Estimated by a model fitted to DFT

Formula, Space group, System, Method, Remark, Result
3C-SiC, F-43m, Al on C's site next to Mg on Si's site, ML-predicted HSE06, shallow levels aren't counted, ε(+/2+) − Ev 0.36 eV
ferroelectric orthorhombic hafnium oxide, -, In–Ti defect pair (In_Hf–Ti_Hf), ML-predicted HSE06, shallow levels aren't counted, ε(0/+) − Ev 0.6 eV
beta-gallium oxide, C2/m, Se–vacancy defect pair (Se_O–V_Ga), surrogate HSE06, shallow levels aren't counted, ε(4+/5+) − Ev 1.09 eV
theta-alumina, C2/m, Si–Na defect pair (Si_Al–Naᵢ), ML-predicted HSE06, shallow levels aren't counted, ε(0/2+) − Ev 5.27 eV
w-aluminum nitride, -, C–K defect pair (C_Al–Kᵢ), estimated HSE06, shallow levels aren't counted, ε(2−/−) − Ev 4.41 eV
m-zirconia, -, B–S defect pair (B_Zr–S_O), surrogate HSE06, shallow levels aren't counted, ε(3+/5+) − Ev 1.13 eV